Surrogate-model predictions

| formula | method | remark | result |
|---|---|---|---|
| In(101) on MgGa2O4(001) (spinel structure) | ML-r2SCAN+rVV10 | this method failed a lab check: a work of adhesion's change between two substrates | work of separation (WoS) 0.5 J/m^2 |
| AlInAs₂(100) [zincblende (110)]/SrZrN₂(10-14) | ML-r2SCAN+rVV10 | - | work of interfacial separation 0.9 J/m^2 |
| Cd(10-10)/Ru(10-10) | ML-r2SCAN+rVV10 | - | work of interfacial separation 3 J/m^2 |
| Ru₅Si₃(100)/NaCl(100) | ML-r2SCAN+rVV10 | this method failed a lab check: work of separation | work of interfacial separation 0.6 J/m^2 |
| ZnPdF₆(0001)/NiTiO₃(0001) | ML-r2SCAN+rVV10 | - | work of interfacial separation 2.2 J/m^2 |
| Ti₅Te₄(100)/TiO₂(101) (I4₁/amd) | ML-r2SCAN+rVV10 | this method failed a lab check: work of separation | work of interfacial separation 0.8 J/m^2 |
| PbS(110)/Ag₂SeO₄(001) | ML-r2SCAN+rVV10 | - | work of interfacial separation 0.7 J/m^2 |
| PbF₂(111)/CaCN₂(01-12) | ML-r2SCAN+rVV10 | - | work of interfacial separation 0.8 J/m^2 |
| P6/mmm NdGa2(10-11) on Pm-3m MgPd(100) | ML-r2SCAN+rVV10 | - | work of interfacial separation 2.8 J/m^2 |
| Pm(0001)/CuSe₂(101) | ML-r2SCAN+rVV10 | - | work of interfacial separation 3.5 J/m^2 |
| LaPd₃(110)/YAlO₃(100) | ML-r2SCAN+rVV10 | this method failed a lab check: work of separation | work of interfacial separation 1.5 J/m^2 |
| InGaP₂(100) [zincblende (110)]/KBiS₂(10-14) | ML-r2SCAN+rVV10 | - | work of interfacial separation 0.6 J/m^2 |